# ML estimates for materials that may not exist (not first-principles results)

Compound & Symmetry & Functional & Net magnetic moment [μB per atom] \\
\hline
Li$_6$LaMg$_2$Pd$_5$Pt$_2$ & P31m, #157 & ML-r²SCAN & 0.000 \\